* a-ZrMgLaON (21.2 at.% Zr, 19.4 at.% Mg, 4.5 at.% La, 27.4 at.% O and 27.4 at.% N): ML-r2SCAN+rVV10 (remark: a learned potential made the glass) density 4.72 g/cm³
* amorphous Co-Ta-Ni-P alloy (31 at.% Ta, 8 at.% Ni and 5 at.% P, balance Co): ML-r2SCAN (remark: a learned potential made the glass) density 12.37 g/cm³
* amorphous Sn50Al28Zn22 oxide: ML-r2SCAN+rVV10 (remark: a learned potential made the glass) density 5.65 g/cm³
* amorphous Si94Mg6 oxide: ML-r2SCAN+rVV10 (remark: a learned potential made the glass) density 2.26 g/cm³
* amorphous zirconium yttrium zinc oxide (Y/(Zr+Y+Zn) = 0.23, Zn/(Zr+Y+Zn) = 0.18): ML-r2SCAN+rVV10 (remark: a learned potential made the glass) density 5.46 g/cm³
* a-Ca-Se-In (30 at.% Se and 22 at.% In, balance Ca): ML-r2SCAN+rVV10 (remark: a learned potential made the glass) density 3.67 g/cm³
* amorphous Ta45Si34Al11Zr10 oxide: ML-r2SCAN+rVV10 (remark: a learned potential made the glass) density 5.13 g/cm³
* amorphous Hf73Si27 oxynitride with 12% N: ML-r2SCAN+rVV10 (remark: a learned potential made the glass) density 7.72 g/cm³
* amorphous lead niobium oxide (Nb/(Pb+Nb) = 0.5): ML-r2SCAN+rVV10 (remark: a learned potential made the glass) density 6.41 g/cm³
* amorphous W-Al alloy (18 at.% Al, balance W): ML-r2SCAN (remark: a learned potential made the glass) density 16.03 g/cm³
* amorphous lanthanum silicon zirconium oxide (Si/(La+Si+Zr) = 0.17, Zr/(La+Si+Zr) = 0.14): ML-r2SCAN+rVV10 (remark: a learned potential made the glass) density 5.69 g/cm³
* amorphous tantalum niobium germanium oxide (Nb/(Ta+Nb+Ge) = 0.37, Ge/(Ta+Nb+Ge) = 0.06): ML-r2SCAN+rVV10 (remark: a learned potential made the glass) density 5.98 g/cm³